Estimates, from a fitted model

ML-estimated E_g [eV]
K2Sb2SiS6: 2.20
H2.25Li0.75O4Ru: 1.48
Ba0.1Sr0.9TiO3: 3.28
Fe0.01In0.99Sb: 0.23
K1.4Cs0.6Te: 3.01
RbAg5(AsSe4)2: 1.34
K2Sn(AsO3)2: 3.83
KSbSe2O8: 4.02
KGdGeSe4: 2.32
Sb0.98Dy0.02VO4: 2.10
Ge3Sb0.2Bi1.8Te6: 0.30
K3ScMoW2O10: 1.13
Sr3AuS4Br: 2.09
CaFS2Y (No. 129): 2.69
BaTl4Se3 (No. 130): 1.14
LiGe4SI7: 1.91
Al6S4N3Cl: 3.85
RbMn2O4: 1.24
Cd1.99Cu0.01O (No. 224): 1.11
EuCd0.8Ni0.2GeO4: 2.74
Gd4Ti0.95Zr0.05Se4O4: 0.35
ordered AlSb0.75As0.25: 1.58
Mn4TePb6S12: 1.23
Cu1.9Mn0.1SiO4: 2.45